| crystal | space group | case | functional | remark | transition level ε(+/0) measured from the VBM [eV] |
|---|---|---|---|---|---|
| barium tetratitanate | Pmmn | Nb at the Ti position | ML-r2SCAN with HSE06 band edges | further charges may be stable | 3.89 |
| CuAsO4 | C2/m | Mg at the Cu position | ML-r2SCAN+rVV10 with HSE06 band edges | further charges may be stable | 0.62 |